Q: What does ML-r²SCAN give for YAsS$_{4}$ (I4$_{1}$/acd)?
A: The phonon zero-point energy E$_{ZP}$ is 40.0 meV atom⁻¹.

Q: What does ML-r²SCAN give for Na6NiPb3F21 (I-4m2)?
A: The phonon zero-point energy E$_{ZP}$ is 44.9 meV atom⁻¹.

Task: estimate the ML-r2SCAN+U result for Li3CrF6 (R-3c).
Answer: phonon zero-point energy E$_{ZP}$ 60.7 meV atom⁻¹

Q: What does ML-r²SCAN give for Sr$_{3}$La$_{4}$O$_{9}$ (R3)?
A: The phonon zero-point energy E$_{ZP}$ is 42.5 meV atom⁻¹.

Q: What does ML-r²SCAN give for Cs$_{18}$K$_{4}$Pd$_{3}$F$_{39}$ (Cmmm)?
A: The phonon zero-point energy E$_{ZP}$ is 32.6 meV atom⁻¹.

Q: What does ML-r²SCAN give for ordered Cd$_{0.5}$Mg$_{0.5}$S (I$\bar{4}$2d)?
A: The phonon zero-point energy E$_{ZP}$ is 39.5 meV atom⁻¹.

Task: estimate the ML-r2SCAN+U result for ZnNiPdO$_{4}$ (Imma).
Answer: phonon zero-point energy E$_{ZP}$ 68.4 meV atom⁻¹

Q: What does ML-r²SCAN give for Ir3ZnC (Pm-3m)?
A: The phonon zero-point energy E$_{ZP}$ is 41.3 meV atom⁻¹.